| Formula | Symmetry | Functional | Result |
|---|---|---|---|
| Cd₃Zn₂TeSe₄ | Imm2 | ML-r²SCAN+rVV10 | mass per unit volume 5.62 g cm⁻³ |
| Sn₂NiAl₃ | Cm | ML-r2SCAN | absorption cross section per unit volume of a small sphere in water from 700 to 1350 nm 3.17 μm²/μm³ |
| GaZrTe₂ | R-3m | ML-r²SCAN+rVV10 | ħω_p (intraband, unscreened) 3.62 eV |
| RuOsB₂ | Pmm2 | ML-r2SCAN | resistivity–mean free path product along the worst axis 20.0 ×10⁻¹⁶ Ω m² |